Machine-learning estimates for possibly hypothetical materials (not calculations).

formula  symmetry  theory  predicted energy gap [eV]
orthorhombic Li2HgGeO2S2  Fmm2  ML-hybrid DFT (HSE06)  2.48